Machine-learning estimates, not calculations

Formula; System; Theory; Energy gain upon Mn_i(+4) + O_i(0) → Mn_i–O_i(+4) [eV]
monoclinic HfO2; interstitial Mn next to interstitial O; ML-estimated HSE06; 0.34